Rough figures, taken from calculations and perturbed at random

Within approximate HSE06, vacancy-mediated F_O (V_O partner) with charge +3 in SrTiO3 in I4/mcm (tetragonal) (remark: The guest and the vacancy have formal charges of one sign, so they may repel, and be kept together only by the definition) is found to have a migration barrier (in all three dimensions) of 0.64 eV.
Within approximate HSE06, Zn interstitial carrying total charge +2 in SiC (3C) is found to have a kinetic barrier to long-range diffusion (in all three dimensions) of 2.19 eV.
Ta_i, q = +5 in GeO2 in P3121 (α-quartz) was studied in approximate r2SCAN (remark: r2SCAN's barrier changed by +0.38 eV from the smaller supercell to the larger, so it may not be converged in the cell's size), where its activation energy for migration (in all three dimensions) equals 1.78 eV.
Within approximate r2SCAN, Si in interstitial configuration in charge state 0 in Cu2O (cuprite) (remark: The search reached its limit of time before it had tried every likely hop, so a lower path is likelier than usual; The lowest form's or the saddle's largest moves, in the smaller cell and then in HSE06, add up to over 0.8 Å, so HSE06's value is less sure) is found to have a long-range migration barrier (in all three dimensions) of 2.4 eV.